Within ML-hybrid DFT (HSE06), LuYV₂O₈ (I4̄m2, tetragonal) is found to have an electronic permittivity of 3.84.